Surrogate-model predictions:

At the ML-r²SCAN level, Hf5AlAg3Au (space group C2/m) shows a smallest principal Drude plasma energy ħω_p of 2.70 eV.
According to ML-r²SCAN, NbPd5Ga (space group P4/mmm) has a smallest principal Drude plasma energy ħω_p of 2.41 eV.
According to ML-r²SCAN, Sr2Sn4InAs3 (space group P-4m2) has a smallest principal Drude plasma energy ħω_p of 1.08 eV.
At the ML-r²SCAN level, YNb6GeC3O3 (space group P63/mmc) shows a smallest principal Drude plasma energy ħω_p of 1.65 eV.